1. B1 Ba1 P1 S5 (P3_221): ML-r²SCAN splitting between the lowest and second-lowest conduction bands 0.23 eV
2. CsKH2 (R-3m): ML-r2SCAN+rVV10 splitting between the lowest and second-lowest conduction bands 1.62 eV
3. Cs1 Li1 O1 (Pmm2): ML-r²SCAN splitting between the lowest and second-lowest conduction bands 0.77 eV
4. Br1 Cl1 Mg1 O2 Pb2 (Cm): ML-r2SCAN+rVV10 splitting between the lowest and second-lowest conduction bands 0.96 eV
5. Na1 O8 S2 Tl1 (C2/m): ML-r²SCAN splitting between the lowest and second-lowest conduction bands 3.52 eV
6. Ag1 Na5 S3 (C2/c): ML-r²SCAN splitting between the lowest and second-lowest conduction bands 1.08 eV
7. Ga2 Ra1 Te4 (I422): ML-r2SCAN+rVV10 splitting between the lowest and second-lowest conduction bands 2.41 eV
8. F13 Li1 Mo6 (P-1): ML-r2SCAN+U splitting between the lowest and second-lowest conduction bands 0.08 eV
9. Nb1 O5 V1 (P1): ML-r2SCAN+rVV10 splitting between the lowest and second-lowest conduction bands 0.35 eV
10. In3 Sb1 Se6 Y2 (C2/m): ML-r2SCAN+rVV10 splitting between the lowest and second-lowest conduction bands 0.46 eV
11. C12H8CuIMg2 (P-1): ML-r2SCAN+rVV10 splitting between the lowest and second-lowest conduction bands 0.16 eV
12. Hf1 K2 O7 Si2 (C2/m): ML-r²SCAN splitting between the lowest and second-lowest conduction bands 0.71 eV
13. Ba6 Se1 Te5 (C2/m): ML-r2SCAN+rVV10 splitting between the lowest and second-lowest conduction bands 0.46 eV
14. Br1 Cl2 Cs1 Sr1 (P4/mmm): ML-r2SCAN+rVV10 splitting between the lowest and second-lowest conduction bands 0.51 eV
15. F1 H5 Li7 S2 (P2_1/c): ML-r2SCAN+rVV10 splitting between the lowest and second-lowest conduction bands 0.07 eV
16. Al3 Mg2 O42 P12 Sc3 (P2_1): ML-r²SCAN splitting between the lowest and second-lowest conduction bands 0.02 eV